Surrogate-model predictions

Fdd2 Y3Ge5(001) on Fm-3m Ni(110) by ML-predicted r2SCAN+rVV10 => work of separation (WoS) 3.31 J m⁻²
Sc(0001)/Sn-terminated orthorhombic perovskite-type SrSnO3(010) interface by ML-predicted r2SCAN+rVV10 (remark: this method failed a lab check: a work of adhesion's change between two substrates) => interfacial cleavage energy 5.75 J m⁻²